Machine-learning estimates, not calculations

| formula | symmetry | system | theory | remark | result |
|---|---|---|---|---|---|
| HfZrO4 | Pc | Al atom occupying a Zr site paired with a vacancy on the Zr site, an ordered alloy | surrogate HSE06 | shallow levels aren't counted | position of the 0/-1 level above the VBM 1.21 eV |
| wurtzite GaN | P63mc | oxygen interstitial beside a manganese interstitial | surrogate HSE06 | shallow levels aren't counted | transition level above valence band (0/-1) 2.68 eV |
| polar orthorhombic HfO2 | - | complex of Re on the Hf site and substitutional Si on the O sublattice | ML-predicted HSE06 | shallow levels aren't counted | thermodynamic -3/-4 level above the valence band 5.43 eV |
| silicon | - | antimony replacing a silicon atom next to selenium substituting for silicon | ML-estimated HSE06 | - | energy lowering upon pairing, Sb_Si(+1) + Se_Si(0) + e⁻ → Sb_Si–Se_Si(0) 0.78 eV |
| zinc-blende GaAs | F-43m | Re_Ga-Se_As pair | ML-predicted HSE06 | - | binding energy (positive if they attract) (between neutral defects) 0.75 eV |
| La2O3 | P-3m1 | P migration by the vacancy mechanism, hexagonal, on O's site, paired with a vacancy of O, charge +1 | ML-estimated r2SCAN | - | activation energy for migration 1.47 eV |
| HfSiO4 | I41/amd | mobile interstitial P carrying total charge +3, zircon-type | ML-HSE06 | - | diffusion barrier 1.88 eV |
| Y2O3 | Ia-3 | interstitial P diffusion, bixbyite, charge +5 | ML-HSE06 | - | rate-limiting migration barrier 2.71 eV |